Surrogate-model predictions

Crystal	Theory	Remark	Work of separation [J m⁻²]
P4mm BaTiO3(100) on R-3m NaHoS2(10-14)	estimated r2SCAN+rVV10	-	1.73
Fm-3m Pd(100) on I23 Bi12SiO20(110)	estimated r2SCAN+rVV10	this method failed a lab check: work of separation	1.32
interface between Ce(111) and Ti-terminated Ti<sub>2</sub>AlC(0001) (211 MAX structure)	estimated r2SCAN+rVV10	this method has passed no lab check, and failed one on pairs that react	3.04
InBi(102) covered by ZrRh<sub>3</sub>(111)	estimated r2SCAN+rVV10	-	2.46
LiCl(100) covered by NbGa<sub>3</sub>(112)	estimated r2SCAN+rVV10	this method failed a lab check: work of separation	0.62
Fm-3m Co2FeAl(110) on R-3m Sr2NBr(10-14)	estimated r2SCAN+rVV10	this method failed a lab check: work of separation	0.89
TiGa<sub>3</sub>(001) covered by TaS<sub>2</sub>(0001)	estimated r2SCAN+rVV10	-	1.85
CaCrO<sub>4</sub>(100) covered by Zr<sub>2</sub>Se(010)	estimated r2SCAN+rVV10	this method failed a lab check: work of separation	2.89